# Output of a DFT surrogate

## In₃AgP₂S₂ (#115)
ML-r2SCAN+rVV10 results
remark: without LO-TO splitting
highest Γ-point phonon frequency: 354 1/cm

## Fe₈₆La₄P₁₀ metallic glass
ML-DFT (r2SCAN) results
remark: a learned potential made the glass; the modulus is about 15% above a fully relaxed glass's
Young's modulus: 126 GPa